Estimated by a model fitted to DFT

Ta2B(101) grown on WB(001)
functional: surrogate r2SCAN+rVV10
W_sep: 4.91 J/m²

CrO2(110) grown on PdCoO2(01-12)
functional: surrogate r2SCAN+rVV10
W_sep: 1.9 J/m²

Ti3Ge(101) grown on β-Co(110)
functional: surrogate r2SCAN+rVV10
W_sep: 4.43 J/m²

SrTiO3(100) grown on Ba3GeO(010)
functional: surrogate r2SCAN+rVV10
W_sep: 1.64 J/m²

BaZrO3(100) grown on SrF2(110)
functional: surrogate r2SCAN+rVV10
W_sep: 1.01 J/m²

Pa(110) grown on YZn(111)
functional: surrogate r2SCAN+rVV10
W_sep: 2.73 J/m²

TmAu(100) grown on cubic HfO2(110)
functional: surrogate r2SCAN+rVV10
remark: this method failed a lab check: work of separation
W_sep: 2.35 J/m²

P4/mmm CoPt(101) on P63/mmc K3Bi(0001)
functional: surrogate r2SCAN+rVV10
remark: this method failed a lab check: work of separation
W_sep: 1.1 J/m²

GeS(100) grown on t-HfO2(001)
functional: surrogate r2SCAN+rVV10
W_sep: 0.36 J/m²

Cu(001) deposited on MoSi2(110)
functional: surrogate r2SCAN+rVV10
remark: this method has passed no lab check, and failed one on pairs that react
W_sep: 3.32 J/m²

Pm-3m TbMg(110) on I4/mmm Hf3Te2(001)
functional: surrogate r2SCAN+rVV10
W_sep: 1.15 J/m²

Zr2Se(100) grown on ZrTe2(0001)
functional: surrogate r2SCAN+rVV10
W_sep: 0.75 J/m²

Fm-3m RbCl(100) on I-42d AgInTe2(001)
functional: surrogate r2SCAN+rVV10
W_sep: 0.21 J/m²

AuZn(111) grown on Na3OCl(100)
functional: surrogate r2SCAN+rVV10
remark: this method failed a lab check: work of separation
W_sep: 1.42 J/m²

Immm Nb3B4(001) on Pm-3m Sr3SnO(100)
functional: surrogate r2SCAN+rVV10
W_sep: 1.98 J/m²

Fm-3m NdTe(100) on P-3m1 MgCl2(0001)
functional: surrogate r2SCAN+rVV10
remark: this method failed a lab check: work of separation
W_sep: 0.2 J/m²

Dy2O2Te(101) grown on TiO2(110) [P4_2/mnm]
functional: surrogate r2SCAN+rVV10
W_sep: 1.26 J/m²

Nb3S4(10-10) grown on CoSi2(111)
functional: surrogate r2SCAN+rVV10
W_sep: 1.91 J/m²

Ir2P(110) grown on Co2Si(100)
functional: surrogate r2SCAN+rVV10
W_sep: 4.08 J/m²

V3Sb(100) grown on rhombohedral Ga2O3(10-11)
functional: surrogate r2SCAN+rVV10
remark: this method failed a lab check: work of separation
W_sep: 3.04 J/m²

GaGeTe(0001) grown on BaO2H2(001)
functional: surrogate r2SCAN+rVV10
W_sep: 0.28 J/m²

Pm-3m LiTl(111) on P63/mmc Ti(10-10)
functional: surrogate r2SCAN+rVV10
W_sep: 2.28 J/m²

PdGa(110) grown on SnO2(110)
functional: surrogate r2SCAN+rVV10
remark: this method failed a lab check: work of separation
W_sep: 1.58 J/m²

AlTi4N3(0001) grown on Zr3GeO8(103)
functional: surrogate r2SCAN+rVV10
remark: this method failed a lab check: work of separation
W_sep: 3.97 J/m²

TaN(10-10) [P-62m] grown on Zr5Te4(110)
functional: surrogate r2SCAN+rVV10
W_sep: 2.19 J/m²

Ca(111) on MgF2(100) (rutile structure)
functional: surrogate r2SCAN+rVV10
remark: this method failed a lab check: a work of adhesion's change between two substrates
W_sep: 0.49 J/m²

BaSi2O5(100) grown on TlSbTe2(0001)
functional: surrogate r2SCAN+rVV10
W_sep: 0.63 J/m²

Co2Si(001) grown on CuAl2(101)
functional: surrogate r2SCAN+rVV10
W_sep: 3.65 J/m²

Ta(110) grown on CdGeAs2(110)
functional: surrogate r2SCAN+rVV10
remark: this method failed a lab check: work of separation
W_sep: 2.98 J/m²

Pmmn Cu3Al(021) on P-3m1 SrZn2P2(0001)
functional: surrogate r2SCAN+rVV10
remark: this method failed a lab check: work of separation
W_sep: 1.51 J/m²

ErMg(110) grown on Mg(10-10)
functional: surrogate r2SCAN+rVV10
W_sep: 1.77 J/m²

Pm-3m PrHg(111) on R-3m MgB9N(0001)
functional: surrogate r2SCAN+rVV10
remark: this method failed a lab check: work of separation
W_sep: 2.6 J/m²